Values estimated by a neural network for real and hypothetical materials (not simulated directly)

LaCaRhPt in P4mm / ML-DFT (r2SCAN) / optical absorption per unit volume of a small spherical particle in water between 400 and 700 nm 20.6 μm²/μm³
Sc4Ru5Sb in I4/m / ML-DFT (r2SCAN) / optical absorption per unit volume of a small spherical particle in water between 400 and 700 nm 11.0 μm²/μm³